Predictions of a model fitted to DFT for known or invented materials (not calculations):

Crystal  Symmetry  System  Functional  Remark  Result
a-W0.48Fe0.43B0.09  -  -  ML-r²SCAN  a learned potential made the glass; the modulus is about 15% above a fully relaxed glass's  modulus of elasticity 191 GPa
Ti3SiC2 on top of 3C-SiC (001)  -  -  ML-r2SCAN with HSE06 band edges  this method failed a lab check  ΦBn 0.2 eV
CsTbS2  R-3m  Cs self-interstitial (Cs_{i})  ML-r2SCAN+rVV10 with HSE06 band edges  further charges may be stable; 4f levels left out  ε(1+/0) − Ev 2.9 eV
FeAl7  Pmmm  neutral Al vacancy (VAl), Al-rich  ML-r²SCAN  -  E_f 0.5 eV
Ac5Ti3Ir2O18  P4/m  -  ML-r²SCAN  -  static εr 48
Mg5AgIn  P4/mmm  -  ML-r²SCAN  -  heat of formation -0.1 eV/atom
amorphous Ge45Sb11Se31Te13  -  -  ML-r2SCAN+rVV10  a learned potential made the glass  mass density (ρ) 5.2 g/cm³
non-crystalline Si0.79Y0.21O1.9  -  -  ML-r2SCAN+rVV10  a learned potential made the glass  mass density (ρ) 2.9 g/cm³
Mo  Im-3m  dilute Nb solute  ML-r²SCAN  -  enthalpy of solution from the pure element -0.5 eV
amorphous Te53Ge24Cr23 oxide  -  -  ML-r2SCAN+rVV10  a learned potential made the glass  mass density (ρ) 5.0 g/cm³
antimony  R-3m  Li as a dilute alloying solute  ML-r2SCAN+rVV10  -  enthalpy of solution from the pure element 0.0 eV
SrCa5O6  C2/m  -  ML-r²SCAN  -  ion-clamped dielectric constant (r²SCAN) 3.5
Er3Si5 on InGaP2(001)  -  -  ML-r²SCAN  -  interface energy E_int -0.2 J/m2
bilayer GeS2Cl2  -  -  ML-r2SCAN+rVV10  this method failed a lab check  work of adhesion 0.19 J/m2
Sn3TiO8  P-1  interstitial Ti, in the growth that favours it most  ML-r2SCAN with HSE06 band edges  further charges may be stable  formation energy (EF = Eg/2) -0.2 eV
film of BaF2 (111) [Fm-3m] on InN (10-10) [P63mc]  -  -  ML-r2SCAN+rVV10  this method failed a lab check  interfacial work of separation 0.8 J/m2